| crystal | functional | remark | formation energy E_f [eV/atom] |
|---|---|---|---|
| glassy Ga–Te–S (23 at.% Ga, 25 at.% Te and 52 at.% S) | ML-r²SCAN+D3 | a learned potential made the glass | -0.33 |
| glassy Ga–Ge–Sb–Se (11 at.% Ga, 17 at.% Ge, 14 at.% Sb and 58 at.% Se) | ML-r²SCAN+D3 | a learned potential made the glass | -0.29 |
| glassy TeSrLaOx (Te:Sr:La = 53:35:12) | ML-r2SCAN meta-GGA | a learned potential made the glass | -2.20 |
| glassy Ge–Si–Se–S (33 at.% Ge, 7 at.% Si, 31 at.% Se and 29 at.% S) | ML-r²SCAN+D3 | a learned potential made the glass | -0.27 |